Surrogate-model predictions

{"formula": "AlN", "case": "Ag on interstitial sites, q = +2, wurtzite", "xc": "surrogate HSE06", "kinetic barrier to long-range diffusion [eV]": 1.13}
{"formula": "CoSi2", "sg": "Fm-3m", "case": "Li migration by the vacancy mechanism, fluorite-type, on Si's site, paired with a vacancy of Si", "xc": "surrogate r2SCAN", "hopping barrier for long-range diffusion [eV]": 1.65}
{"formula": "La2O3", "case": "interstitially diffusing Sc in charge state +3, hexagonal", "xc": "ML-predicted HSE06", "long-range migration barrier [eV]": 1.32}
{"formula": "HfO2", "case": "Hf-site Mn with an adjacent Hf vacancy carrying total charge -1, monoclinic", "xc": "ML-estimated HSE06", "energy barrier for diffusion (excluding formation) [eV]": 3}
{"formula": "HfSiO4", "sg": "I41/amd", "case": "Mo migration by the interstitial mechanism, zircon-type, charge 0", "xc": "ML-estimated r2SCAN", "kinetic barrier to long-range diffusion [eV]": 0.94}
{"formula": "ZnSe", "sg": "F-43m", "case": "Fe on interstitial sites in the +2 charge state, zinc-blende", "xc": "surrogate HSE06", "migration barrier [eV]": 0.67}
{"formula": "wurtzite ZnO", "case": "Bi(i)(+3)", "xc": "surrogate HSE06", "activation energy for migration [eV]": 1.27}
{"formula": "TiN", "sg": "Fm-3m", "case": "Lu hopping via vacancies, rock-salt, on N's site, paired with a vacancy of N", "xc": "ML-predicted r2SCAN", "activation energy for migration [eV]": 3.8}